Estimated by a model fitted to DFT

estimated r2SCAN+rVV10 predicts that a TaN(10-11) [P-62m]/bcc Ra(110) junction has an interface separation energy of 1.39 J/m².
estimated r2SCAN+rVV10 gives the interface between Pd(111) and rock salt-type HfC(110) (remark: this method has passed no lab check, and failed one on pairs that react) a work of interfacial separation per unit area of 4.65 J/m².
estimated r2SCAN+rVV10 gives I4/mmm In(001) on Fm-3m Au(111) an interface separation energy of 1.81 J/m².
estimated r2SCAN+rVV10 gives a hexagonal Ru(10-10)/hexagonal HfB₂(0001) junction an interface separation energy of 6.26 J/m².
estimated r2SCAN+rVV10 gives a cubic Fe(110)/tetragonal CuInSe₂(101) junction (remark: this method failed a lab check: work of separation) an interface separation energy of 1.86 J/m².
estimated r2SCAN+rVV10 predicts that the interface between Fe(110) and ZrO₂(111) (baddeleyite type) (remark: this method failed a lab check: a work of adhesion's change between two substrates) has a work of interfacial separation per unit area of 1.51 J/m².
estimated r2SCAN+rVV10 gives Cmcm NiB(110) on P63/mmc NiSb(10-11) an interface separation energy of 3.32 J/m².
estimated r2SCAN+rVV10 gives a cubic Ir(111)/hexagonal WSe₂(0001) junction (remark: this method failed a lab check: work of separation) an interface separation energy of 1.02 J/m².
estimated r2SCAN+rVV10 predicts that a cubic HoTl(110)/monoclinic AlNbO₄(110) junction (remark: this method failed a lab check: work of separation) has an interface separation energy of 1.88 J/m².
estimated r2SCAN+rVV10 gives a cubic LaAlO₃(100)/cubic Ar(100) junction an interface separation energy of 0.18 J/m².
estimated r2SCAN+rVV10 gives a tetragonal Cu₂CdSiTe₄(110)/trigonal SrMg₂N₂(10-11) junction an interface separation energy of 0.93 J/m².
estimated r2SCAN+rVV10 predicts that CuZn(110) on SrMoO4(112) (scheelite structure) (remark: this method failed a lab check: a work of adhesion's change between two substrates) has a work of interfacial separation per unit area of 0.62 J/m².
estimated r2SCAN+rVV10 predicts that Pm-3m Sc3InN(100) on P-3m1 TiSe2(0001) has an interface separation energy of 1.87 J/m².
estimated r2SCAN+rVV10 gives a tetragonal FePt(100)/hexagonal LaZn₅(0001) junction an interface separation energy of 3.38 J/m².
estimated r2SCAN+rVV10 gives a cubic YPt₃(111)/hexagonal BN(0001) junction (remark: this method failed a lab check: work of separation) an interface separation energy of 0.53 J/m².
estimated r2SCAN+rVV10 predicts that Pm-3m Sc3InN(110) on Imma BaAg2(011) has an interface separation energy of 1.62 J/m².
estimated r2SCAN+rVV10 gives a hexagonal Zr(10-10)/cubic Si(111) junction (remark: this method failed a lab check: work of separation) an interface separation energy of 3.63 J/m².
estimated r2SCAN+rVV10 gives a hcp Er(0001)/hexagonal Mo₂GaC(10-12) junction an interface separation energy of 3.71 J/m².
estimated r2SCAN+rVV10 gives a cubic Ni₃Ge(100)/rhombohedral Al₂O₃(01-12) junction (remark: this method failed a lab check: work of separation) an interface separation energy of 1.96 J/m².
estimated r2SCAN+rVV10 predicts that an AlB2-type ThNi₂(10-10)/TiSi₂(021) [Cmcm] junction has an interface separation energy of 4.55 J/m².
estimated r2SCAN+rVV10 predicts that a monoclinic AlNbO₄(20-1)/orthorhombic Rb₂S₃(010) junction has an interface separation energy of 0.62 J/m².
estimated r2SCAN+rVV10 gives a D022 NbGa₃(001)/hexagonal Ti₂GaC(0001) junction an interface separation energy of 4.36 J/m².
estimated r2SCAN+rVV10 gives a hexagonal YCu₅(0001)/trigonal MgBe₂N₂(0001) junction (remark: this method failed a lab check: work of separation) an interface separation energy of 1.69 J/m².
estimated r2SCAN+rVV10 predicts that a cubic Ir(110)/cubic CoGa(110) junction has an interface separation energy of 4.91 J/m².